{"compound": "MgLaBSe4", "space_group": "I-4", "method": "ML-r²SCAN and r²SCAN+rVV10", "static dielectric constant": 14.3}
{"compound": "tetragonal P2O5", "space_group": "P4_12_12, No. 92", "method": "ML-r²SCAN", "static dielectric constant": 6.40}
{"compound": "orthorhombic BeScAsSe", "space_group": "Pmn2_1, No. 31", "method": "ML-r²SCAN+rVV10", "static dielectric constant": 15.3}
{"compound": "tetragonal La2LuAg3Te6", "space_group": "P-42_1m, No. 113", "method": "ML-r²SCAN and r²SCAN+rVV10", "static dielectric constant": 17.2}